Estimated by a model fitted to DFT

[ML-estimated r²SCAN+rVV10] B2 TiRe (110) grown on α-MoB (001): work of separation = 5.9 J m-2
[ML-estimated r²SCAN+rVV10] P4/mmm CoPt(100) on P63/mmc Tb(0001): work of separation = 5.1 J m-2
[ML-estimated r²SCAN+rVV10] trigonal Ta2C (0001) grown on monoclinic CaGa4O7 (100) (remark: this method failed a lab check: work of separation): work of separation = 3.3 J m-2
[ML-estimated r²SCAN+rVV10] Pm-3m CuAu3(111) on C2/c Ta2O5(100) (remark: this method failed a lab check: work of separation): work of separation = 0.9 J m-2
[ML-estimated r²SCAN+rVV10] I4/mmm Hf3Te2(001) on Fm-3m Ir(110): work of separation = 1.8 J m-2
[ML-estimated r²SCAN+rVV10] P42/mnm CrO2(110) on F-43m ZnTe(110) (remark: this method failed a lab check: work of separation): work of separation = 1 J m-2
[ML-estimated r²SCAN+rVV10] bcc V (100) grown on cubic MgS (100) (remark: this method failed a lab check: work of separation): work of separation = 1.5 J m-2
[ML-estimated r²SCAN+rVV10] cubic ZrRu (110) grown on tetragonal SnO2 (100) (remark: this method failed a lab check: work of separation): work of separation = 4.4 J m-2
[ML-estimated r²SCAN+rVV10] cubic Laves phase YNi2 (111) grown on cubic SrTl (111): work of separation = 1.9 J m-2
[ML-estimated r²SCAN+rVV10] Pt3Sn (111)/LaGaO3 (100) (remark: this method failed a lab check: a work of adhesion's change between two substrates): work of separation = 1.2 J m-2
[ML-estimated r²SCAN+rVV10] rhombohedral RbPrSe2 (0001) grown on chalcopyrite AgAlTe2 (101): work of separation = 0.3 J m-2
[ML-estimated r²SCAN+rVV10] Fm-3m ZrB12(111) on P42/mnm TiO2(101) (remark: this method failed a lab check: work of separation): work of separation = 2.5 J m-2
[ML-estimated r²SCAN+rVV10] Pm-3m HfRu(110) on P-3m1 HfS2(0001) (remark: this method failed a lab check: work of separation): work of separation = 1.7 J m-2
[ML-estimated r²SCAN+rVV10] Fm-3m Li2Te(111) on R-3m MgAl2Se4(0001): work of separation = 0.2 J m-2
[ML-estimated r²SCAN+rVV10] Pm-3n Mo3Ge(110) on R-3m RbHoS2(10-14) (remark: this method failed a lab check: work of separation): work of separation = 1.7 J m-2
[ML-estimated r²SCAN+rVV10] hexagonal SrPd5 (10-10) grown on antiperovskite Ti3AlC (110): work of separation = 5.5 J m-2
[ML-estimated r²SCAN+rVV10] hexagonal Zr (0001) grown on pyrite-type PdAs2 (110): work of separation = 3.4 J m-2
[ML-estimated r²SCAN+rVV10] cubic Rb2Se (111) grown on α-SeO2 (100): work of separation = 0.4 J m-2
[ML-estimated r²SCAN+rVV10] Au (001)/MoC (10−11) (remark: this method has passed no lab check, and failed one on pairs that react): work of separation = 2.9 J m-2
[ML-estimated r²SCAN+rVV10] hexagonal Nd (0001) grown on tetragonal Sr4As2O (001) (remark: this method failed a lab check: work of separation): work of separation = 0.8 J m-2
[ML-estimated r²SCAN+rVV10] cubic LaPt2 (100) grown on L12 NbRh3 (100): work of separation = 4.1 J m-2
[ML-estimated r²SCAN+rVV10] cubic TaIr3 (110) grown on tetragonal CuAlSe2 (110) (remark: this method failed a lab check: work of separation): work of separation = 2.7 J m-2
[ML-estimated r²SCAN+rVV10] Pm-3m CuAu3(110) on Pm-3m ScAl3(100): work of separation = 3.2 J m-2
[ML-estimated r²SCAN+rVV10] Imm2 Cu2SnTe3(010) on I4/m Ba2CaWO6(112) (remark: this method failed a lab check: work of separation): work of separation = 0.7 J m-2
[ML-estimated r²SCAN+rVV10] tetragonal SrGa4 (101) grown on chalcopyrite AgAlTe2 (110) (remark: this method failed a lab check: work of separation): work of separation = 1 J m-2
[ML-estimated r²SCAN+rVV10] tetragonal AlInP2 (100) [zincblende (110)] grown on cubic ScF3 (110): work of separation = 1.4 J m-2
[ML-estimated r²SCAN+rVV10] Fm-3m YH2(111) on I4/mcm CuAl2(110): work of separation = 1.6 J m-2
[ML-estimated r²SCAN+rVV10] TaN (10-10) [P-62m] grown on hexagonal ZnO (11-20) (remark: this method failed a lab check: work of separation): work of separation = 2.6 J m-2
[ML-estimated r²SCAN+rVV10] cubic LaNi2 (110) grown on body-centered tetragonal In (001): work of separation = 2.3 J m-2
[ML-estimated r²SCAN+rVV10] tetragonal Pd4S (100) grown on tetragonal KAgO (101) (remark: this method failed a lab check: work of separation): work of separation = 1.2 J m-2
[ML-estimated r²SCAN+rVV10] cubic Cu3Au (111) grown on cubic PtSn2 (111): work of separation = 1.8 J m-2
[ML-estimated r²SCAN+rVV10] Pm-3m YMg(100) on R-3m KLaO2(0001) (remark: this method failed a lab check: work of separation): work of separation = 0.3 J m-2